Throughout this document, values are a machine-learned model's estimates of what the named functional would produce, not calculations or measurements. Some random noise has been added.

Next is Pd(111)/WC-terminated W2C(110) with 9.2 sulfur atoms per square nanometre between film and substrate (remark: this method has passed no lab check, and failed one on pairs that react), where ML-r2SCAN+rVV10 puts the impurity-modified work of separation at 2.01 J/m^2.
In ML-r²SCAN, the impurity-modified work of separation associated with Pb(111) deposited over 2.9 atoms of nitrogen per square nanometre on MoSi2(001) (remark: not checked against measurements) is about 0.78 J/m^2.
The ML-r²SCAN functional places the relaxed film-substrate work of separation for the In(101)/Al-terminated LiAlO2(101) stack with 10.8 hydrogen atoms per square nanometre between the layers (remark: not checked against measurements) at about 0.01 J/m^2.
Using ML-HSE, we find that the binding energy for neutral pair from neutral constituents (positive = bound) for Cr on Al's site next to Te on O's site in theta-Al2O3 (C2/m) is about 1.8 eV.
The binding energy (positive if they attract) (between neutral defects) obtained with ML-HSE for a defect pair of molybdenum in an interstitial position and a bismuth substitutional on oxygen (Mo$_{i}$–Bi$_{O}$) in beta-Ga$_2$O$_3$ is 1.7 eV.
Q: What is the ML-r²SCAN segregation energy (minimum dopant energy over interface sites minus its energy within the semiconductor) for the Ni_i defect in the interfacial region of Cd/Si(111) (remark: an idealized interface)? A: -1.5 eV.
